Calculated results with some random noise added

C (Fd-3m), Al on C's site next to Mg on C's site | approximate HSE06 hybrid DFT | transition level above valence band (+1/0): 0.88 eV
o-hafnia (Pca2₁), Oᵢ-Zr_Hf | approximate HSE06 hybrid DFT (remark: the host may rearrange around Zr_Hf–O_i(+2)) | transition level above valence band (+2/0): 0.92 eV